Surrogate-model predictions

According to estimated HSE06, a complex of an extra Li atom between lattice sites and Nb substituting for Hf at nearest-neighbour separation in monoclinic HfO2 (remark: shallow levels aren't counted) has a transition level above valence band (-1/-2) of 5.66 eV.